Estimates, from a fitted model

For each compound: ML-estimated formation enthalpy [eV per atom]; ML-estimated Young's modulus [gigapascals]; ML-estimated shear modulus μ [gigapascals]; ML-estimated θ_D [kelvins]; ML-estimated bulk modulus [gigapascals]
Ge9 Pd4 Y11 -1.0, 130, 52, 330, 90
HoO3 -2.5, 140, 54, 370, 130
La1 Ni1 (#62) -0.28, 39, 14.0, 170, 52
Yb2Sc4O9 -3.9, 220, 83, 540, 170
SbOBr (antimony oxybromide) -1.1, 37, 15.1, 170, 25
Ir7 Rh1 0.00, 502, 208, 410, 340
Pm2S3 -2.4, 100, 38.9, 310, 80
Bi3 Ca1 Cu1 F13 -2.6, 63, 24.7, 270, 47
Cl1 O6 Si1 Sm3 -3.6, 130, 53, 380, 120
LaPt11 -0.25, 180, 64, 230, 230
Bi2 Mo1 O11 Ta2 -2.3, 120, 50.1, 320, 80
Ge1 N2 Sr1 (#166) -0.75, 120, 47.8, 390, 110
Ag2 Bi3 Na1 S6 -0.40, 48, 18.9, 190, 48
Al2 Nb1 Sr1 -0.26, 100, 41.1, 330, 63
Al2 Si3 -0.01, 120, 46.5, 510, 90
Be3 Co2 Eu1 -0.16, 130, 54, 390, 90